# ML estimates for possibly hypothetical materials (not calculations)

With ML-r2SCAN with HSE06 band edges, we obtain for a TiAl3/GaSb(100) Schottky contact (remark: this method failed a lab check) an n-type Schottky barrier height of 0.34 eV.
Calculations on hexagonal WB2(0001)/tetragonal Si3Ge(112) [diamond structure (110)] with ML-r2SCAN+rVV10 with HSE06 band edges (remark: this method failed a lab check) yield an n-type Schottky barrier height of 0.32 eV.
With ML-r2SCAN+rVV10, we obtain for Al1 As2 Bi1 Hf1 Mo1 O12 (100) (P2_1/c) an ionization potential (IP) of 6.88 eV.
Calculations on Mg1 Pd2 Sc1 (Cmcm) with ML-r2SCAN+rVV10 yield a shear modulus μ of 34.2 GPa.
Calculations on an AuIn2/AlGaAs2(001) Schottky contact with ML-DFT-r2SCAN yield a specific interface energy γi of 0.78 J/m^2.
Calculations on monolayer phosphorene on Ru(11-20) with ML-r2SCAN+rVV10 with HSE06 band edges (remark: this method failed a lab check) yield an n-type Schottky barrier height of 0.68 eV.
Calculations on a neutral missing Br atom (v_Br) in Br6 Hg1 Ni1 Pr2 (P2_1/c) (Br-rich) with ML-DFT-r2SCAN yield a defect formation enthalpy ΔHf of 2.88 eV.
Calculations on Ca2 I1 Na1 O6 (R3m) with ML-DFT-r2SCAN yield an effective hole mass of 5.4 m_0.
With ML-r2SCAN with HSE06 band edges, we obtain for a native N interstitial (N_i) in N3 V1 Zn2 (Cmc2_1) (at the defect's most favorable μ limit) (remark: further charges may be stable) a formation energy (EF = Eg/2) of 3.40 eV.
With ML-DFT-r2SCAN, we obtain for Zr at infinite dilution in W (tungsten) a solution enthalpy referenced to the pure solute element of 0.12 eV.
With ML-r2SCAN with HSE06 band edges, we obtain for Na on Ba's site in BaHf(PO4)2 (C2/m) (remark: further charges may be stable) an acceptor level (0/-) above Ev of 1.60 eV.
Calculations on a-As3Te62S35 with ML-r2SCAN with HSE06's shift (remark: a learned potential made the glass; this method failed a lab check) yield an estimated Tauc optical gap of 0.62 eV.
With ML-r2SCAN+rVV10 with HSE06 band edges, we obtain for orthorhombic IrSi(011)/trigonal Ge2As2Te5(0001) (remark: this method failed a lab check) an n-type Schottky barrier height of 0.09 eV.
Calculations on a PdTe2 contact to monolayer GaS with ML-r2SCAN+rVV10 yield a Wad (unrelaxed) of 0.22 J/m^2.
Calculations on NiCu on amorphous ZrO2 with ML-DFT-r2SCAN (remark: a learned potential made the glass) yield a W_sep (unrelaxed) of 1.54 J/m^2.
Calculations on diffusion of interstitial Rh in Rh (rhodium) (path: the easiest) with ML-r2SCAN on a learned potential's paths yield a migration barrier of 0.47 eV.